Estimated by a model fitted to DFT

Q: What does ML-predicted r²SCAN+rVV10 give for Cu2CdGeTe4(103) with a CaH2(011) overlayer?
A: The work of separation is 0.82 J/m².

Q: What does ML-predicted r²SCAN+rVV10 give for ZrSe3(101) with a LaCuO2(01-12) overlayer?
A: The work of separation is 0.57 J/m².